Values estimated by a neural network for possibly hypothetical materials (not simulated directly).

When AuHf15Sr32 (P1) is calculated with ML-r2SCAN meta-GGA, the predicted bandgap energy is 0.00 eV. We ran ML-DFT (PBEsol) on Gd2HfO5 (Pnma, no. 62) and found that its ε(0) is 16.2. We ran ML-r²SCAN+rVV10 on monolayer ZrS3 on PdTe2 and found that its rigid work of separation is 0.29 J/m^2. When NdNi9Si2 (I4_1/amd, no. 141) is calculated with ML-r2SCAN meta-GGA, the elastic shear modulus is 80 GPa. We ran ML-HSE06 hybrid DFT on K2Cd2Te2Se (C2/m) and found that its electronic part of the relative permittivity (εel) is 5.24. We ran ML-r2SCAN meta-GGA on a-Si0.7N0.17C0.07H0.06 (2.604 g/cc) (remark: a learned potential made the glass) and found that its static dielectric constant ε0 is 16.1. We ran ML-r2SCAN meta-GGA on V7FeGa4N4 (Pm-3m) and found that its formation energy from the elements is -0.74 eV/atom. When Fe3NiAl4 (Pmmm) is calculated with ML-r2SCAN meta-GGA, the Drude plasma frequency is 2.59 eV. When a film of Co(0001) on C54-type TiSi2(010) is calculated with ML-r²SCAN+rVV10 (remark: this method failed a lab check), the work of separation is 3.81 J/m^2. We ran an ML model of a dielectric-dependent hybrid with spin–orbit coupling on the β-AlxIn1−xGaO3 (x = 0.75)–β-(AlxGa1−x)2O3 (x = 0.75) heterointerface, coherently strained to (−201)-oriented β-Ga2O3 (remark: this method failed a lab check) and found that its conduction band discontinuity ΔEc (positive if higher in β-Al1.5Ga0.5O3) is 0.67 eV. We ran ML-r²SCAN+rVV10 with HSE06 band edges on an Ir3Si4(100)/ZnGeO3(0001) Schottky contact (remark: this method failed a lab check) and found that its Schottky barrier to the conduction band is 0.26 eV. When Gd3GeLi3S11Sr3Zn (Cc, no. 9) is calculated with ML-r²SCAN+rVV10, the elastic shear modulus is 33.4 GPa.